Estimates for ideal, clean interfaces

- HgIn (11-20) on SnO2 (101): ML-r²SCAN+rVV10 (remark: this method failed a lab check: work of separation) work of separation 1.5 J/m²
- Mo3B2 (201) on PtAs2 (110): ML-r²SCAN+rVV10 (remark: this method failed a lab check: work of separation) work of separation 3.1 J/m²
- F-43m CuI(110) on I-42d CuInSe2(110): ML-r²SCAN+rVV10 work of separation 0.7 J/m²
- TaN (10-10) [P-6m2] on HoHg (110): ML-r²SCAN+rVV10 work of separation 2.4 J/m²
- Hf(0001) on HfO2(001) (baddeleyite structure): ML-r²SCAN+rVV10 (remark: this method failed a lab check: a work of adhesion's change between two substrates) work of separation 2.6 J/m²
- Ti (0001) on Ta3I7 (001): ML-r²SCAN+rVV10 (remark: this method failed a lab check: work of separation) work of separation 0.9 J/m²
- MgWO4 (110) on cubic C (110): ML-r²SCAN+rVV10 work of separation 1.2 J/m²
- NbP (001) on Pd4S (100): ML-r²SCAN+rVV10 work of separation 4.3 J/m²